Please note that all values here are machine-learned estimates of the indicated method's results, not actual calculations or measurements. Some random noise has been added.

For reference, the estimated hybrid DFT (HSE06) binding energy of the complex (neutral defects, positive = bound) for the La_{Zn}-V_{Se} associate in zinc-blende ZnSe (F-43m) is 1.67 eV.
Question: For F on O's site next to interstitial Pd in rutile GeO2 (P42/mnm), what is the binding energy (positive if they attract) (between neutral defects) in estimated hybrid DFT (HSE06)? Answer: 0.26 eV.
The table lists the estimated hybrid DFT (HSE06) E_bind (neutral pair from neutral constituents, energy cost of separating the pair) for the complex formed by a vacancy on the In sublattice and the Cr interstitial in indium phosphide as 4.5 eV.
Estimated hybrid DFT (HSE06) puts the defect-pair binding energy for the first-neighbour pair formed by Mn substituting for W and an added S atom on top of the layer in monolayer WS2 (remark: all defects neutral) at 1.3 eV.
This section concerns a defect pair of interstitial titanium and germanium substituting for zinc in wurtzite ZnO, whose association energy (neutral defects, energy cost of separating the pair) in estimated hybrid DFT (HSE06) is about -0.1 eV.
The estimated hybrid DFT (HSE06) prediction for the binding energy for neutral defects (> 0 is attractive) of the As_O–C_i center in alpha-quartz silicon(IV) oxide is about 2.89 eV.
According to estimated hybrid DFT (HSE06), the pairing energy (neutral defects, positive means attraction) for the Se-C pair (Se_As–C_As) in cubic boron monoarsenide equals 2.0 eV.
The estimated hybrid DFT (HSE06) data give the complex binding energy (> 0 is attractive) for neutral defects for the iron–gallium complex (Feᵢ–Ga(In)) in bixbyite indium(III) oxide (No. 206) as 0.64 eV.
Using estimated hybrid DFT (HSE06), we find that the pairing energy (energy cost of separating the pair) for neutral defects for H on O's site next to Sb on La's site in hexagonal La2O3 (P-3m1) is 3.62 eV.
Estimated binding energy (positive = bound) for neutral pair from neutral constituents for interstitial Pt next to interstitial Ti in Cu2O (Pn-3m) (estimated hybrid DFT (HSE06)): 1.6 eV.
Using estimated hybrid DFT (HSE06), we find that the binding energy of the complex (neutral defects, positive means attraction) for a vacancy–Sb defect pair (V_Ti–Sb_Ti) in rutile titanium dioxide is 3.1 eV.
Based on estimated hybrid DFT (HSE06), the pairing energy (neutral pair from neutral constituents, isolated defects minus complex) for C on N's site next to interstitial N in wurtzite GaN (P63mc) is estimated at 2.71 eV.
For selenium on the oxygen site complexed with a manganese interstitial (Se_O–Mn_i) in α-quartz GeO2, estimated hybrid DFT (HSE06) gives the pairing energy (> 0 is attractive) for neutral defects as 0.0 eV.
This section concerns Bi on O's site next to F on O's site in Cu2O (Pn-3m), whose Eb (neutral pair from neutral constituents, positive if bound) in estimated hybrid DFT (HSE06) is 1.2 eV.
For a gold–scandium defect pair (Au_i–Sc_i) in alpha-alumina (R-3c, rhombohedral), we find the estimated hybrid DFT (HSE06) binding energy (positive if they attract) (between neutral defects) to be about 4.3 eV.
